Mg16Mo2PtO20 in C2/c | ML-DFT-PBEsol | compression modulus: 161 GPa
Mg2BaP2 in P3m1, P-on-Ba antisite (P_Ba), Δμ at the growth limit of lowest defect ΔHf | ML-r2SCAN with HSE06 band edges (remark: further charges may be stable) | ΔHf (EF = E_VBM + Eg/2): 2.37 eV
Bi0.5Y0.5InO3/Pb0.5Sr0.5HfO3 interface, coherently strained to (001)-oriented BaSn0.25Ti0.75O3 | an ML model of a dielectric-dependent hybrid + SOC (remark: this method failed a lab check) | band offset CBM(Sr0.5Pb0.5HfO3) − CBM(Y0.5Bi0.5InO3): -0.19 eV
SrCaMnTiO6 in P4mm, 300 K | ML-r2SCAN+U | kL (no isotope scattering): 5.7 W m⁻¹ K⁻¹
Mg3Sn3Rh2S in Pm | ML-DFT-r2SCAN | ΔHf: -0.60 eV/atom
Al0.6875In0.3125N/gallium nitride interface, coherently strained to (0001)-oriented Al0.1875Ga0.8125N | ML-HSE06 + SOC (remark: this method failed a lab check) | band offset CBM(GaN) − CBM(In0.3125Al0.6875N): 0.23 eV
NaAl(SO4)2 in C2/m | ML-r2SCAN+rVV10 | predicted band-gap energy: 6.55 eV
AgCuBeGeS4 in I-4, Cu-on-Ge antisite (Cu_Ge), Δμ at the growth limit of lowest defect ΔHf | ML-r2SCAN with HSE06 band edges (remark: further charges may be stable) | ΔHf (EF = E_VBM + Eg/2): 1.15 eV